compound & space group & system & method & remark & result \\
\hline
crystalline Zr3Be on amorphous ZrO2 & - & - & ML-DFT-r2SCAN & a learned potential made the glass; this method failed a lab check & effective gate work function φ_m,eff 3.6 eV \\
Dy2MgS4 & I-42d & - & ML-DFT-r2SCAN & 4f levels left out & predicted bandgap 2.5 eV \\
NaV2Se3 & Cmcm & - & ML-DFT-r2SCAN & without LO-TO splitting & highest-frequency Γ mode without LO–TO splitting 300 cm⁻¹ \\
Sc3Si/amorphous HfO2 interface & - & - & ML-DFT-r2SCAN & a learned potential made the glass; this method failed a lab check & effective gate work function φ_m,eff 3.3 eV \\
melt-quenched amorphous Sb55Te31S14 (at.%) & - & - & ML-r2SCAN+rVV10 & a learned potential made the glass & mass per unit volume 5.6 g/cc \\
amorphous La55Al23Si22 oxide & - & - & ML-DFT-HSE06 & a learned potential made the glass & predicted band gap E_g including band-tail states 5.4 eV \\
ML Bi2Te3 on a Pt(100) electrode & - & - & ML-r2SCAN+rVV10 with HSE06 band edges & this method failed a lab check & Schottky barrier to the conduction band -0.4 eV \\
GdKO2 & R-3m & - & ML-DFT-HSE06 & - & predicted bandgap 5.3 eV \\
Ba2Ca3Sb4 & P21/c & - & ML-DFT-HSE06 & - & predicted bandgap 0.8 eV \\
Ba2InBi4Pt2Au & P3m1 & - & ML-DFT-PBEsol & - & electron-phonon resistivity at 300 K 53 micro-ohm cm \\
melt-quenched amorphous Ge25Si55S20 (at.%) & - & - & ML-r2SCAN+D3 & a learned potential made the glass & formation energy -0.3 eV atom⁻¹ \\
CsMgHg2PO6 & P1 & - & ML-DFT-r2SCAN & - & CBM effective mass 0.6 m₀ \\
C2/c LaNbO4(010) on F-43m ZrCoBi(110) & - & - & ML-r2SCAN+rVV10 with HSE06 band edges & - & hole barrier from LaNbO4 into ZrCoBi -3.9 eV \\
AgInMg2Te4 & I-42m & silver vacancy (V_Ag), at the defect's most favorable μ limit & ML-r2SCAN with HSE06 band edges & further charges may be stable & ΔH_f (E_F = E_VBM + E_g/2) 0.3 eV \\
Fe2Ge2Ni & Pmma & (001) slab & ML-DFT-r2SCAN & - & WF 4.7 eV \\
melt-quenched amorphous HfO2–Al2O3–SiO2 (63.3 mol% HfO2, 13 mol% Al2O3, 23.7 mol% SiO2) & - & - & ML-r2SCAN with HSE06's shift & a learned potential made the glass; this method failed a lab check & predicted E_Tauc 5.8 eV \\